Learned estimates of DFT results for materials that may not exist

- LiTmO2 (I41/amd, No. 141), Tm vacancy hopping, ion charge: 3, path: the easiest: ML-HSE06 on a learned potential's paths migration barrier 2.3 eV
- cubic CdSe(110) with a ThN(100) overlayer: ML-r²SCAN+rVV10 (remark: this method failed a lab check) work of separation 1.3 J/m²
- Li4ZnN2 (R-3m): ML-r²SCAN predicted band gap 1.5 eV
- La2NPoF (I-4m2, No. 119): ML-r²SCAN bulk modulus 64 GPa